{"formula": "amorphous aluminum calcium oxide (Ca/(Al+Ca) = 0.32)", "xc": "ML-r2SCAN with HSE06's shift", "remark": "a learned potential made the glass; this method failed a lab check", "RI at 633 nm": 1.683}
{"formula": "amorphous boron magnesium germanium oxide (Mg/(B+Mg+Ge) = 0.37, Ge/(B+Mg+Ge) = 0.11)", "xc": "ML-r2SCAN with HSE06's shift", "remark": "a learned potential made the glass; this method failed a lab check", "RI at 633 nm": 1.595}